Machine-learning estimates, not calculations

According to ML-predicted HSE06, the 1NN complex of Mg substituting for Ge with S substituting for O in rutile GeO2 has a binding energy (positive if they attract) (Mg_Ge(0) + S_O(0) → Mg_Ge–S_O(0)) of 2.18 eV. At the surrogate HSE06 level, a nearest-neighbor pair of W replacing a Mo atom and W substituting for Mo in bulk 2H-MoS2 shows a complex binding energy with E_F at the conduction band's bottom of -0.17 eV. According to ML-HSE06, the nearest-neighbour pair of F substituting for As and Cl at a site normally held by As in cubic GaAs has a pair binding energy for a Fermi level at the valence band's top of -0.62 eV. According to ML-estimated HSE06, a nearest-neighbor pair of a Li atom at an interstitial site and Ta on the Sn site in tetragonal rutile SnO2 has a binding energy (attraction positive) for Ta_Sn(+1) + Li_i(+1) → Ta_Sn–Li_i(+2) of -0.31 eV. At the ML-HSE06 level, S on the O sublattice and the Li-on-Sn substitution side by side in α-SnO shows a binding energy (attraction positive) for Li_Sn(-1) + S_O(0) + 2 h⁺ → Li_Sn–S_O(+1) of 0.81 eV. At the ML-predicted HSE06 level, a Ge_Zn substitution paired with a lithium interstitial in wurtzite ZnO shows a binding energy at E_F = the valence band's top of -0.97 eV. According to ML-HSE06, the first-neighbour pair formed by Ta substituting for Hf and the C_i defect in monoclinic HfO2 has a charge-conserving binding energy for Ta_Hf(-1) + C_i(-2) → Ta_Hf–C_i(-3) of 0.58 eV. At the estimated HSE06 level, a S atom occupying an O site beside C replacing an O atom in tetragonal SrTiO3 [I4/mcm] shows a complex binding energy with E_F at the host's own trapped hole's level of -3.28 eV. According to surrogate HSE06, As on N's site next to interstitial Mn in wurtzite GaN has an energy lowering upon pairing, As_N(0) + Mn_i(+3) → As_N–Mn_i(+3) of 0.42 eV. At the ML-predicted HSE06 level, Al on Ga's site next to O on Ga's site in β-Ga2O3 shows a charge-conserving binding energy for Al_Ga(0) + O_Ga(-1) → Al_Ga–O_Ga(-1) of 0.29 eV. At the surrogate HSE06 level, Ge at a site normally held by Si directly beside a single Pt atom replacing Si in c-Si shows a binding energy of the +2 complex of 0.01 eV. At the ML-estimated HSE06 level, a complex of substitutional yttrium on the silicon sublattice and a Cr_i interstitial in alpha-quartz SiO2 shows an energy released by the reaction Y_Si(-1) + Cr_i(+2) → Y_Si–Cr_i(+1) of 3.25 eV. According to estimated HSE06, As occupying one C site and one Ni atom in an interstitial position side by side in zinc-blende SiC has a binding energy when E_F lies at the conduction band's bottom of 0.12 eV. According to surrogate HSE06, the first-neighbour pair formed by substitutional Ta on the Al site and As substituting for Al in wurtzite AlN has a charge-neutral pair binding energy of 1.27 eV. At the surrogate HSE06 level, one Br atom in place of a host O atom adjacent to a single Si atom replacing Hf in HfZrO4 [Pc] (an ordered alloy) shows a fixed-charge binding energy for Br_O(+1) + Si_Hf(-2) → Br_O–Si_Hf(-1) of 1.43 eV. According to surrogate HSE06, a Ba_Zr substitution next to Zn in place of one Zr atom in monoclinic ZrO2 has a complex binding energy with E_F at mid-gap of -0.15 eV. At the ML-HSE06 level, Ga at an O site next to Sb replacing an In atom in cubic In2O3 shows a binding energy (positive if they attract) (Ga_O(-1) + Sb_In(+2) → Ga_O–Sb_In(+1)) of 1.56 eV. According to estimated HSE06, a vacant O site beside an O vacancy in hafnon (HfSiO4) has an energy lowering upon pairing, v_O(-2) + v_O(0) → v_O–v_O(-2) of 0.88 eV. According to estimated HSE06, a missing Ca atom beside substitutional As on the F sublattice in alpha-CaF2 has an energy lowering upon pairing, As_F(-1) + v_Ca(-2) → As_F–v_Ca(-3) of -0.02 eV. At the ML-predicted HSE06 level, B on Cd's site next to Ta on Cd's site in zinc-blende CdTe shows a stabilization energy of the pair in B_Cd(+1) + Ta_Cd(+1) → B_Cd–Ta_Cd(+2) of -0.17 eV. At the ML-predicted HSE06 level, a Mo atom occupying a W site next to Si at a W site in 2H-WS2 shows a defect-pair binding energy for Mo_W(0) + Si_W(-1) → Mo_W–Si_W(-1) of -0.13 eV. According to ML-estimated HSE06, Fe on W's site next to Nb on W's site in 2H-WSe2 [P63/mmc] has a binding energy evaluated at the valence band's top of 0.1 eV. According to ML-predicted HSE06, the Ga_Sb-Cr_i complex in zinc-blende GaSb has a neutral complex dissociation energy of 1.68 eV. According to ML-HSE06, the Sb_Ge substitutional defect immediately neighbouring one Mn atom in an interstitial position in germanium has an energy gain upon Sb_Ge(+1) + Mn_i(+1) → Sb_Ge–Mn_i(+2) of -0.14 eV.